TlAs3O6(SeO3)2 (space group P63)
functional: ML-r2SCAN meta-GGA
effective mass of electrons in the (001) plane: 0.93 m0